Estimates, from a fitted model

AgBS2 (RT): ML-estimated ionization energy = 6.3 electron volts